Estimates for ideal, clean interfaces

[ML-predicted r2SCAN+rVV10] Pm3̄m LuPd(110)/P4₂/mnm TiO₂(101) junction (remark: this method failed a lab check: work of separation): work of separation = 2.5 J m-2
[ML-predicted r2SCAN+rVV10] P63/mmc Tl(0001) on Immm Ti3B4(001): work of separation = 1.9 J m-2
[ML-predicted r2SCAN+rVV10] P63/mmc MnBi(10-10) on P42/nmc Nb4O5(100): work of separation = 1.9 J m-2
[ML-predicted r2SCAN+rVV10] P6₃/mmc Os(0001)/P6₃/mmc Re(101̄0) junction: work of separation = 5.6 J m-2
[ML-predicted r2SCAN+rVV10] C2/m TiO(001)/Pmmn Ag₃Sn(001) junction: work of separation = 2 J m-2
[ML-predicted r2SCAN+rVV10] Rh(001)/PbWO₄(101) (scheelite structure) (remark: this method failed a lab check: a work of adhesion's change between two substrates): work of separation = 1.1 J m-2
[ML-predicted r2SCAN+rVV10] Fm3̄m Ir(110)/Cmc2₁ SrBi₂Ta₂O₉(100) junction (remark: this method failed a lab check: work of separation): work of separation = 2.4 J m-2
[ML-predicted r2SCAN+rVV10] C2/m SrBi₂O₄(100)/I4̄2d MgGeAs₂(001) junction: work of separation = 0.3 J m-2
[ML-predicted r2SCAN+rVV10] Pnna BiNbO4(110) on C2/m ZnV2O6(001): work of separation = 1.1 J m-2
[ML-predicted r2SCAN+rVV10] Fm3̄m NaI(100)/P2₁2₁2₁ BaGeO₃(001) junction: work of separation = 0.5 J m-2
[ML-predicted r2SCAN+rVV10] AgMg(110)/SiO₂(0001) (quartz structure) (remark: this method failed a lab check: a work of adhesion's change between two substrates): work of separation = 0.3 J m-2
[ML-predicted r2SCAN+rVV10] Fm3̄m ScS(100)/Fd3̄m Bi₂Ir₂O₇(111) junction: work of separation = 3.1 J m-2
[ML-predicted r2SCAN+rVV10] P3̄m1 ZrTe₂(0001)/Cmcm Fe₃Al₂Si₄(010) junction: work of separation = 1 J m-2
[ML-predicted r2SCAN+rVV10] Ce(001)/O-ended PtCoO₂(0001) (delafossite structure) (remark: this method has passed no lab check, and failed one on pairs that react): work of separation = 5.2 J m-2
[ML-predicted r2SCAN+rVV10] Pnma IrGe(001)/Im3̄m Mo(110) junction: work of separation = 4.3 J m-2
[ML-predicted r2SCAN+rVV10] Cmc21 Zn2PN3(100) on Pm-3m TlCl(110): work of separation = 0.6 J m-2